Machine-learning estimates for real and hypothetical materials (not simulated directly)

Calculations on amorphous SiO2/HfO2 with an oxide layer of 75% W and 25% Te with ML-r2SCAN (remark: a learned potential made the glass; this method failed a lab check; the HfO2 is largely crystalline) yield a threshold-voltage change (ΔVTH) of -0.54 V.